Estimates, from a fitted model

Each compound, then its ML-estimated average volume per atom [Å³/atom]
FeCdH6: 8.1
K6Ti6Zn4O19: 14.0
VTe6Cl6: 30
barium magnesium aluminum fluoride BaMgAlF7: 12.7
NbPPt: 14.6
TiKH2S2Te9: 28
MoRbH2NO3 (Pbca, no. 61): 15.2
lithium lutetium oxide LiLuO: 14.1
barium iron sulfide Ba3Fe2S6: 26
Cu2Si3O8: 11.4
As2H12C2N1.75F0.25O7: 9.3
yttrium tin selenide Y3SnSe5: 26
strontium lanthanum copper antimonide SrLa4CuSb4: 31
LaBSi: 18.3
Mo5CuHf2Y5O7 (Pnma, no. 62): 15.0
Y2MnSe4: 27